| Crystal | Symmetry | Case | Functional | Remark | Result |
|---|---|---|---|---|---|
| SiO2/HfO2 (amorphous, oxide dipole layer with Lu/Ra = 50/50) | - | - | ML-DFT (r2SCAN) | a learned potential made the glass; this method failed a lab check; the HfO2 is largely crystalline | threshold shift -0.687 V |
| Th8NbAl3Zn4In2Tc2 | I-4m2 | - | ML-DFT (r2SCAN) | - | plasma frequency 1.96 eV |
| Cs2HfI4Cl2 | C2/m, No. 12 | Cl hopping between interstitial positions, ion charge: -1, path: the easiest | ML-HSE06 on a learned potential's paths | - | migration barrier 0.33 eV |
| Ga4Co2AuS10 | Cm, No. 8 | - | ML-DFT (r2SCAN) | - | plasma frequency 0.86 eV |
| Ag2CdGeTeS3 | Amm2, No. 38 | - | ML-DFT (r2SCAN) | - | static dielectric constant 10.8 |
| crystalline HfMoC2 on an amorphous Al2O3 substrate | - | - | ML-DFT (r2SCAN) | a learned potential made the glass; this method failed a lab check | effective work function 3.92 eV |
| amorphous Si18Hf4Se51Te27 | - | - | ML-r2SCAN+rVV10 | a learned potential made the glass | density 4.32 g/cm³ |
| BaLaPt8B2 | P-31m, No. 162 | - | ML-DFT (r2SCAN) | - | shear modulus 47.8 GPa |
| CuGeO3 (010) surface | P-1, No. 2 | from the bulk band edges | ML-DFT (r2SCAN) | - | ionization potential 6.87 eV |
| La3As2O7Br | P42/mnm | neutral O vacancy, O-rich | ML-DFT (r2SCAN) | - | formation energy 4.11 eV |
| NbSrB (010) surface | Cmcm, No. 63 | - | ML-DFT (PBEsol) | - | surface energy 0.40 J/m2 |
| HgCd2Te3 | Cc, No. 9 | - | ML-r2SCAN and r2SCAN+rVV10 | - | static dielectric constant 13.7 |
| VAsO4 | I41/a | (110) surface, from the bulk band edges | ML-hybrid DFT (HSE06) | - | ionization potential 7.84 eV |
| Pnnm Pd2B(110) on P-3m1 MgBr2(0001) | - | - | ML-r2SCAN+rVV10 | this method failed a lab check | work of separation 0.38 J/m² |
| GaAl2YS6 | C2/c | - | ML-DFT (r2SCAN) | - | electron effective mass 0.75 m_e |
| Zn15PtO16 | Cm, No. 8 | neutral Zn-site vacancy (V_Zn), zinc chemical potential at its upper limit | ML-DFT (r2SCAN) | - | formation energy 3.07 eV |
| Fe3Zr8 (10-1) surface | C2/c, No. 15 | - | ML-DFT (r2SCAN) | - | adsorption energy of H by r2SCAN -1.16 eV |
| crystalline Zr3RuC4 on an amorphous Al2O3 substrate | - | - | ML-DFT (r2SCAN) | a learned potential made the glass; this method failed a lab check | effective work function 3.93 eV |
| Cs3Ag7Ge8PPt4 | Cmmm, No. 65 | - | ML-DFT (r2SCAN) | - | resistivity at 300 K 45.2 μΩ cm |
| Li3CoMnO5 | C2/m | interstitial O | an ML model of the study of a defect (r2SCAN, against HSE06's band edges) | further charges may be stable | defect's formation energy in mid-gap, under the growth that favours it 3.37 eV |
| interface of GaAs1−xSbx (x = 0.5) with InP on In0.375Al0.625As(001) | - | - | ML-HSE06 + SOC | this method failed a lab check | hole barrier from the first layer into the second 0.84 eV |
| R-3m CuCrO2(1-102) on Pm-3m PbTiO3(100) | - | - | ML-r2SCAN+rVV10 with HSE06 band edges | - | valence offset (film less substrate) 1.19 eV |
| BaRa3Pu2Cr2O12 | R3, No. 146 | - | ML-r2SCAN+U | - | formation energy -2.97 eV/atom |
| amorphous germanium-arsenic-tellurium-selenium (27 at.% Ge, 24 at.% As, 9 at.% Te and 40 at.% Se) | - | - | ML-r2SCAN+rVV10 | a learned potential made the glass | density 4.63 g/cm³ |
| single-layer ZrSe3/NiTe2 | - | - | ML-r2SCAN+rVV10 | - | unrelaxed work of separation 0.35 J/m² |
| Sc4P3Te | P63/mmc, No. 194 | - | ML-DFT (r2SCAN) | - | bulk modulus 94 GPa |
| amorphous Si32.2Al7.1O32.2N28.5 | - | - | ML-r2SCAN+rVV10 | a learned potential made the glass | Young's modulus 164 GPa |
| Tl(0001)/PbF2(111) | - | - | ML-r2SCAN+rVV10 with HSE06 band edges | - | electron barrier 1.72 eV |
| RhPd5Y3 | Amm2 | (140) surface | ML-DFT (r2SCAN) | - | work function 3.71 eV |
| TbErAg2Se4 | Cmm2, No. 35 | Mg dopant on a Tb site (Mg_Tb) | ML-r2SCAN with HSE06 band edges | further charges may be stable; 4f levels left out | transition level above valence band (0/-1) 0.01 eV |
| B2O3 | R-3c | - | ML-r2SCANh | without LO-TO splitting | highest zone-center phonon 1524 cm-1 |
| Hf5Rh4Cu | P4/mmm, No. 123 | - | ML-DFT (r2SCAN) | - | predicted band gap 0.00 eV |